Estimates for ideal, clean interfaces

We ran ML-predicted r²SCAN+rVV10 on rhombohedral RhF3 (0001) grown on orthorhombic PtF4 (100) and found that its work of separation is 0.8 J/m^2.

When P6/mmm MgB2(10-10) on F-43m BAs(110) is calculated with ML-predicted r²SCAN+rVV10 (remark: this method failed a lab check: work of separation), the work of separation is 2.1 J/m^2.

When Na (110)/sinoite-structured Si2N2O (110) is calculated with ML-predicted r²SCAN+rVV10 (remark: this method failed its lab check), the work of separation is 1.5 J/m^2.

We ran ML-predicted r²SCAN+rVV10 on cubic ScB12 (100) grown on B2 HoMg (110) and found that its work of separation is 3.5 J/m^2.

When orthorhombic Fe3Al2Si4 (001) grown on tetragonal VNi3 (001) is calculated with ML-predicted r²SCAN+rVV10, the work of separation is 4.6 J/m^2.

We ran ML-predicted r²SCAN+rVV10 on Ni (001)/fluorite-structured CeO2 (111) (remark: this method failed a lab check: a work of adhesion's change between two substrates) and found that its work of separation is 2 J/m^2.

We ran ML-predicted r²SCAN+rVV10 on monoclinic Pd5B2 (100) grown on tetragonal TiSb2 (112) and found that its work of separation is 2.5 J/m^2.

When δ-NbN (100) grown on cubic MgAg (100) is calculated with ML-predicted r²SCAN+rVV10, the work of separation is 1.3 J/m^2.

We ran ML-predicted r²SCAN+rVV10 on tetragonal LaOCl (001) grown on tetragonal Cs2HgO2 (110) and found that its work of separation is 0.2 J/m^2.

We ran ML-predicted r²SCAN+rVV10 on P4/mbm YB4(110) on P42/mnm MoO2(100) and found that its work of separation is 2.7 J/m^2.

When P4/mmm CuAu(001) on I4/mmm TaNi2(112) is calculated with ML-predicted r²SCAN+rVV10, the work of separation is 4.1 J/m^2.

When hexagonal Re (10-10) grown on hexagonal PrBr3 (11-20) is calculated with ML-predicted r²SCAN+rVV10 (remark: this method failed a lab check: work of separation), the work of separation is 0.7 J/m^2.